Rough figures, taken from calculations and perturbed at random.

Note on the nitrogen–silicon complex (Nᵢ–Si_C) in 4H-silicon carbide (remark: Si_C–N_i(0) is lower with its parts further apart; Si_C–N_i can rearrange into a lower defect): metastable trap depth Ec − Et (+1/0) with approximate hybrid DFT (HSE06) is 0.60 eV.
For Te on As's site next to a vacancy of As in zinc-blende AlAs (F-43m) (remark: Te_As–v_As can rearrange into a lower defect), the metastable trap depth Ec − Et (+2/+1) expected from approximate hybrid DFT (HSE06) is about 0.7 eV.
Approximate hybrid DFT (HSE06) puts the metastable trap depth Ec − Et (+6/+5) for C on O's site next to a vacancy of O in monoclinic HfO2 (P21/c) (remark: C_O–v_O(+6) may not be converged) at 3.2 eV.
System: the hydrogen–aluminum complex (Hᵢ–Al_Zn) in sphalerite zinc selenide; functional: approximate hybrid DFT (HSE06); metastable trap depth Ec − Et (+1/0): about 2.0 eV.
Within approximate hybrid DFT (HSE06), the metastable trap depth Ec − Et (-2/-3) for the nitrogen–magnesium complex (N_O–Mg_Zr) in monoclinic zirconia (No. 14) comes to about 2.83 eV.
The approximate hybrid DFT (HSE06) value of the metastable trap depth Ec − Et (+2/+1) for the copper–carbon complex (Cuᵢ–C_O) in alpha-alumina (No. 167) (remark: a level of C_O–Cu_i may be missing) is 6.0 eV.
